rhombohedral In$_{2}$TeS$_{2}$ [R-3, #148]
functional: ML-r2SCAN and r2SCAN+rVV10
static dielectric constant: 15.1

monoclinic Fe(CN$_{2}$)F [P2$_{1}$/m, #11]
functional: ML-r2SCAN
static dielectric constant: 12.1

cubic Gd$_{3}$GaO$_{6}$ [Ia-3, #206]
functional: ML-r2SCAN+rVV10, with HSE06's ε∞
static dielectric constant: 16.0

trigonal Li$_{2}$PdN$_{2}$ [P-3m1, #164]
functional: ML-HSE06
static dielectric constant: 18.5

monoclinic Lu$_{2}$(CN$_{2}$)$_{3}$ [C2/m, #12]
functional: ML-r2SCAN
static dielectric constant: 10.7

BaBeZn2Cd3Se7 [P2/m]
functional: ML-r2SCAN and r2SCAN+rVV10
static dielectric constant: 12.3

hexagonal LuScO$_{3}$ [P6$_{3}$cm, #185]
functional: ML-PBE0
static dielectric constant: 15.0

Sm6Mg2V3InO20 [C2/m]
functional: ML-r2SCAN+U and HSE06
static dielectric constant: 21.4

orthorhombic Cu$_{2}$MnO$_{4}$ [Fdd2, #43]
functional: ML-r2SCAN+U, with HSE06's ε∞
static dielectric constant: 12.3

triclinic NaPO$_{3}$ [P-1, #2]
functional: ML-r2SCAN
static dielectric constant: 5.32

As2TeS6 [R3]
functional: ML-r2SCAN and r2SCAN+rVV10
static dielectric constant: 26.3

usovite (Ba$_{2}$CaMgAl$_{2}$F$_{14}$)
functional: ML-r2SCAN
static dielectric constant: 8.4

hexagonal WMoSeS$_{3}$ [P-6m2, #187]
functional: ML-r2SCAN and r2SCAN+rVV10
static dielectric constant: 11.5

Hg2TiO4 [Aea2]
functional: ML-HSE06
static dielectric constant: 19.7

orthorhombic Cd$_{9}$As$_{2}$PSe$_{12}$I$_{3}$ [P2$_{1}$2$_{1}$2, #18]
functional: ML-r2SCAN and r2SCAN+rVV10
static dielectric constant: 11.2

rhombohedral KYHf$_{3}$CN$_{4}$ [R3m, #160]
functional: ML-r2SCAN
static dielectric constant: 39.9

BeSc2Se4 [Pnma]
functional: ML-r2SCAN, with HSE06's ε∞
static dielectric constant: 14.5

tetragonal KNaNdNbO$_{5}$ [P4/nmm, #129]
functional: ML-r2SCAN
static dielectric constant: 12.7

orthorhombic K$_{2}$NiScF$_{7}$ [Imm2, #44]
functional: ML-r2SCAN+U and HSE06
static dielectric constant: 7.6

orthorhombic MgScAlO$_{4}$ [Imma, #74]
functional: ML-r2SCAN
static dielectric constant: 11.3

trigonal AgMgFeF$_{6}$ [P-31c, #163]
functional: ML-r2SCAN+U and HSE06
static dielectric constant: 6.27

NaSmSe2 [R-3m]
functional: ML-r2SCAN and r2SCAN+rVV10
static dielectric constant: 13.6

monoclinic NaSrLi$_{2}$Np$_{2}$O$_{8}$ [C2, #5]
functional: ML-r2SCAN
static dielectric constant: 15.2

tetragonal CrOCl$_{4}$ [I4, #79]
functional: ML-r2SCAN and r2SCAN+rVV10
static dielectric constant: 6.14